monoclinic Br1 Cl2 K3 in Pm, at 300 K | ML-r2SCAN | κ$_{lat}$ without phonon-isotope scattering 1.06 W/m-K
tetragonal Ag2 Ba1 S2 in I4/mmm, temperature: 300 | ML-r2SCAN+rVV10 | average lattice thermal conductivity κ$_L$ at 300 K without isotope scattering (Boltzmann transport equation, r2SCAN) 0.68 W/m-K
monoclinic Ag2 Cd1 S4 Si1 in C2 | ML-r2SCAN+rVV10 | average lattice thermal conductivity κ$_L$ at 300 K without isotope scattering (Boltzmann transport equation, r2SCAN) 0.51 W/m-K
rhombohedral Bi3 Sb1 Te6 in R-3m | ML-r2SCAN+rVV10 | average lattice thermal conductivity κ$_L$ at 300 K without isotope scattering (Boltzmann transport equation, r2SCAN) 1.28 W/m-K
monoclinic Cr1 Cs3 O3 in C2/m, at 300 K | ML-r2SCAN | κ$_{lat}$ without phonon-isotope scattering 0.93 W/m-K
orthorhombic Ag1 Ba4 F16 La2 Li1 in Pmmm | ML-r2SCAN | average lattice thermal conductivity κ$_L$ at 300 K without isotope scattering (Boltzmann transport equation, r2SCAN) 1.16 W/m-K
triclinic Gd2 Lu3 O16 V6 in P1 | ML-r2SCAN | average lattice thermal conductivity κ$_L$ at 300 K without isotope scattering (Boltzmann transport equation, r2SCAN) 5.4 W/m-K
ZnGaSnAs3 in Cm, temperature: 300 | ML-r2SCAN+rVV10 | average lattice thermal conductivity κ$_L$ at 300 K without isotope scattering (Boltzmann transport equation, r2SCAN) 19.5 W/m-K
monoclinic In4 Pb3 Se12 Tm2 in P2$_1$, at 300 K | ML-r2SCAN+rVV10 | κ$_{lat}$ without phonon-isotope scattering 0.46 W/m-K
KGdSe2 in R-3m, at 300 K | ML-r2SCAN+rVV10 | κ$_{lat}$ without phonon-isotope scattering 4.4 W/m-K
cubic Mg15 Sn1 Te16 in I-43m | ML-r2SCAN+rVV10 | average lattice thermal conductivity κ$_L$ at 300 K without isotope scattering (Boltzmann transport equation, r2SCAN) 4.0 W/m-K
hexagonal Al1 La3 Mn1 S7 in P6$_3$, at 300 K | ML-r2SCAN | κ$_{lat}$ without phonon-isotope scattering 1.77 W/m-K
monoclinic N2 S3 Tb4 in C2/c, at 300 K | ML-r2SCAN | κ$_{lat}$ without phonon-isotope scattering 4.3 W/m-K
monoclinic O4 Te1 Zr1 in P2$_1$/c, at 300 K | ML-r2SCAN | κ$_{lat}$ without phonon-isotope scattering 2.78 W/m-K
tetragonal As4 Be1 Ga4 S1 in I-4, temperature: 300 | ML-r2SCAN+rVV10 | average lattice thermal conductivity κ$_L$ at 300 K without isotope scattering (Boltzmann transport equation, r2SCAN) 21.9 W/m-K
triclinic yttrium digermanate in P-1, at 300 K | ML-r2SCAN | κ$_{lat}$ without phonon-isotope scattering 1.89 W/m-K